# Surrogate-model predictions

ML-DFT (r2SCAN) gives Cu1 P2 Pr1 Zn1 (P3m1, no. 156) (remark: 4f moments left out) a largest atomic moment of 0.18 μB.